Approximate values: calculated results with some random noise added.

For the metastable E$_{c}$ − ε(-4/-3) of O-site F complexed with Si-site P in HfSiO$_{4}$ (No. 141), approximate DFT-HSE06 yields about 1.78 eV.
What does approximate DFT-HSE06 give for the metastable E$_{c}$ − ε(-4/-3) of Si-site C complexed with a Si vacancy in β-Si$_{3}$N$_{4}$ (No. 176) (remark: C_Si–v_Si(-4) may not be converged; C_Si–v_Si can rearrange into a lower defect)? about 2.38 eV.
For Ga-site Be complexed with Ga-site Li in wurtzite GaN, the approximate DFT-HSE06 metastable E$_{c}$ − ε(-2/-1) is 1.92 eV.
For As-site C complexed with an As vacancy in cubic GaAs, the approximate DFT-HSE06 metastable E$_{c}$ − ε(+1/+2) is 1.6 eV.
Note that the approximate DFT-HSE06 metastable E$_{c}$ − ε(-2/-1) for O-site C complexed with Hf-site Y in monoclinic HfO$_{2}$ is 1.9 eV.
If you need the metastable E$_{c}$ − ε(+1/+2) for Y-site Ge complexed with an O vacancy in cubic Y$_{2}$O$_{3}$, approximate DFT-HSE06 gives 3.02 eV.
